Neural-network predictions for materials that may not exist.

Crystal; Symmetry; Theory; Maximum energy harvesting figure of merit [GPa]
rhombohedral Mg₆Zn₄Cd₇Se₁₇ (magnesium zinc cadmium selenide); R3m; ML-r2SCAN meta-GGA; 0.51
Cu2ZnGeSeS3; Cm; ML-r2SCAN meta-GGA; 0.07
LiB2O4; I-42d; ML-r2SCAN and HSE06; 1.97
Ca2OSe; Cmc21; ML-r2SCAN meta-GGA; 5.39
SrCdGe2As4; I-4; ML-r2SCAN meta-GGA; 6.63
Sr2Zn2O5; Pna21; ML-r2SCAN meta-GGA; 0.92
cubic intermetallic NbZnSn; F4̄3m; ML-r2SCAN meta-GGA; 0.87
trigonal TiBeO₃ (titanium beryllium oxide); P3m1; ML-r2SCAN meta-GGA; 12.83
orthorhombic Al₅Sb₃Se₂S; Pmm2; ML-r2SCAN meta-GGA; 0.28
tetragonal ordered Mg₀.₇₅Zn₀.₂₅Se; I4̄2m; ML-r2SCAN+rVV10 and r2SCAN; 0.85
AuZn2InSb8; P21; ML-r2SCAN meta-GGA; 0.33
monoclinic Li₂CdGeSe₃S; Cm; ML-r2SCAN meta-GGA; 0.70
monoclinic scandium tantalate (ScTaO₄); C2; ML-r2SCAN meta-GGA; 5.88
rhombohedral Li₂ZrWO₆ (lithium zirconium tungsten oxide); R3; ML-r2SCAN meta-GGA; 26.13
LaTm15O24; P-43m; ML-r2SCAN meta-GGA; 0.12
triclinic In₄Sn₃Se₁₂ (indium tin selenide); P1; ML-r2SCAN meta-GGA; 0.92
trigonal Ba₃ZnGe₅O₁₄; P321; ML-r2SCAN meta-GGA; 0.79
LaGd(PO4)2; I-4m2; ML-r2SCAN meta-GGA; 0.53
tetragonal CaCu₂SiTe₄; I4̄2m; ML-r2SCAN meta-GGA; 3.59
rhombohedral ordered Cd₀.₈Mg₀.₂Te; R3m; ML-r2SCAN meta-GGA; 0.14
rhombohedral Na₂ZrPoO₆; R3; ML-r2SCAN meta-GGA; 2.17
monoclinic GaNbS₄ (gallium niobium sulfide); Cc; ML-r2SCAN meta-GGA; 1.21
rhombohedral YBi₂AlO₆ (yttrium bismuth aluminum oxide); R3; ML-r2SCAN meta-GGA; 48.41
orthorhombic KMg(BH₄)₃; Pna2₁; ML-r2SCAN meta-GGA; 0.18